Learned estimates of DFT results (not calculations):

Q: What does ML-r2SCAN+rVV10 give for β-Fe₄Se₅ (110)?
A: The ionization energy is 5.50 eV.